Output of a DFT surrogate (not calculations).

crystal, symmetry, case, theory, remark, result
tetragonal GaSbS4, #137, "(001) face, from the bulk band edges", ML-hybrid DFT (HSE06), -, ionization potential 6.5 eV
amorphous Te40Y30Se30, -, -, ML-DFT (r2SCAN), a learned potential made the glass, static dielectric constant 22
nickel(111)/single-layer gallium selenide, -, -, ML-r²SCAN+rVV10, -, unrelaxed work of separation 0.9 J/m²
orthorhombic Zr2Au, #62, -, ML-PBEsol + SOC, -, resistivity at 300 K 92 μΩ cm